{"formula": "orthorhombic CsH2PO4 (cesium dihydrogen phosphate)", "sg": "No. 43", "xc": "ML-r2SCAN meta-GGA", "low-frequency dielectric constant": 5.90}
{"formula": "monoclinic Bi7NaB3Sb7S26", "sg": "No. 6", "xc": "ML-r2SCAN meta-GGA", "low-frequency dielectric constant": 44.1}
{"formula": "orthorhombic MgLa2O4", "sg": "No. 64", "xc": "ML-PBE0", "low-frequency dielectric constant": 38.1}
{"formula": "orthorhombic CrLi3F6", "sg": "No. 33", "xc": "ML-r²SCAN+U and HSE06", "low-frequency dielectric constant": 6.9}
{"formula": "rhombohedral CaLi4As2", "sg": "No. 166", "xc": "ML-r²SCAN and HSE06", "low-frequency dielectric constant": 14.9}
{"formula": "monoclinic ZrCu2O3", "sg": "No. 14", "xc": "ML-r2SCAN meta-GGA", "low-frequency dielectric constant": 17.3}
{"formula": "tetragonal PbScO5", "sg": "No. 82", "xc": "ML-PBE0", "low-frequency dielectric constant": 20.3}
{"formula": "monoclinic GeSnAs2", "sg": "No. 8", "xc": "ML-r2SCAN meta-GGA", "low-frequency dielectric constant": 11.9}
{"formula": "LiLa4RhO8", "sg": "P-4m2", "xc": "ML-r2SCAN meta-GGA", "low-frequency dielectric constant": 24.7}
{"formula": "monoclinic NpSbO4", "sg": "No. 14", "xc": "ML-r2SCAN meta-GGA", "low-frequency dielectric constant": 19.4}
{"formula": "trigonal Bi9Mg2TmTe17", "sg": "No. 164", "xc": "ML-r²SCAN and r²SCAN+rVV10", "low-frequency dielectric constant": 52.0}
{"formula": "monoclinic Hg3Zn3P2S9", "sg": "No. 8", "xc": "ML-r²SCAN and r²SCAN+rVV10", "low-frequency dielectric constant": 13.2}
{"formula": "monoclinic AlZnNaS3", "sg": "No. 9", "xc": "ML-r2SCAN meta-GGA", "low-frequency dielectric constant": 7.4}
{"formula": "rhombohedral Nb6MnK2Br18", "sg": "No. 148", "xc": "ML-r²SCAN+U and HSE06", "low-frequency dielectric constant": 9.2}
{"formula": "tetragonal Zn2ZrHfK4Se8", "sg": "No. 91", "xc": "ML-r²SCAN and r²SCAN+rVV10", "low-frequency dielectric constant": 16.9}
{"formula": "monoclinic RbH2PO4·H2O", "sg": "No. 14", "xc": "ML-r²SCAN and HSE06", "low-frequency dielectric constant": 5.51}
{"formula": "monoclinic C16H16ClMnN2O3", "sg": "No. 4", "xc": "ML-r2SCAN meta-GGA", "low-frequency dielectric constant": 4.14}
{"formula": "tetragonal Hf2Y3La3As4F14", "sg": "No. 139", "xc": "ML-r2SCAN meta-GGA", "low-frequency dielectric constant": 22.6}
{"formula": "rhombohedral Sr6NdCoB6O18", "sg": "No. 148", "xc": "ML-r2SCAN meta-GGA", "low-frequency dielectric constant": 10.8}
{"formula": "tetragonal Pr4Rb5Si4O16F", "sg": "No. 82", "xc": "ML-r2SCAN meta-GGA", "low-frequency dielectric constant": 10.9}
{"formula": "CaMgSn2O6", "sg": "P4/mmm", "xc": "ML-r2SCAN meta-GGA", "low-frequency dielectric constant": 30.8}
{"formula": "trigonal B24SbAs23", "sg": "No. 157", "xc": "ML-r²SCAN and r²SCAN+rVV10", "low-frequency dielectric constant": 9.8}
{"formula": "cubic ZnFe2O4 (zinc ferrite)", "sg": "No. 227", "xc": "ML-r²SCAN+U and HSE06", "low-frequency dielectric constant": 15.8}
{"formula": "Ba9As2Se6", "sg": "Pnnm", "xc": "ML-r²SCAN and r²SCAN+rVV10", "low-frequency dielectric constant": 14.7}
{"formula": "tetragonal Sc2La2BaO7", "sg": "No. 139", "xc": "ML-r²SCAN+U and HSE06", "low-frequency dielectric constant": 32.7}
{"formula": "triclinic WSnBaS4", "sg": "No. 1", "xc": "ML-r²SCAN and r²SCAN+rVV10", "low-frequency dielectric constant": 17.8}
{"formula": "tetragonal Zn6Mg3Ge2As4S8", "sg": "No. 115", "xc": "ML-r2SCAN meta-GGA", "low-frequency dielectric constant": 9.8}
{"formula": "trigonal BaZnS2O8", "sg": "No. 147", "xc": "ML-r2SCAN meta-GGA", "low-frequency dielectric constant": 8.8}
{"formula": "monoclinic Sn6Mg2Ca4Te3S9", "sg": "No. 11", "xc": "ML-r²SCAN and r²SCAN+rVV10", "low-frequency dielectric constant": 58.6}
{"formula": "rhombohedral Sn2Rb2Br3Cl3", "sg": "No. 146", "xc": "ML-r²SCAN+rVV10", "low-frequency dielectric constant": 12.7}
{"formula": "triclinic GeNbSe6", "sg": "No. 2", "xc": "ML-r²SCAN and r²SCAN+rVV10", "low-frequency dielectric constant": 11.8}
{"formula": "rhombohedral SrMoB2O6", "sg": "No. 148", "xc": "ML-r2SCAN meta-GGA", "low-frequency dielectric constant": 10.9}